Estimates, from a fitted model

Each compound, then its ML-estimated enthalpy of formation [eV/atom]
Sc2Te4O11: -1.95
BaHf2Cl10: -2.30
Si0.88Rh0.12: -0.15
Cs2CaI2Cl2: -2.20
TiRu5: -0.18
K2CoS2 (P21/c): -1.09
Ce6Cr2Pb2S3O14: -2.82
IrSe: -0.17
Gd3S4: -2.35
Na3Zn5Ni2F17: -2.65
Co3As2O6: -1.34
TeMoO6: -1.48
Cs2SiH6: -0.24
Hf0.33Nb0.67: -0.05
AlC3N2: -0.06
RbSn7 (R-3m): -0.15
AlSb3O9: -1.91
Ti0.98V0.02H1.5: -0.45
Tl3Fe2PS7: -0.51
ScF2 (Fm-3m): -3.69
CdSiF6: -3.12
In2GeS: -0.33
LuCd2: -0.33
Mn(AsS2)2: -0.44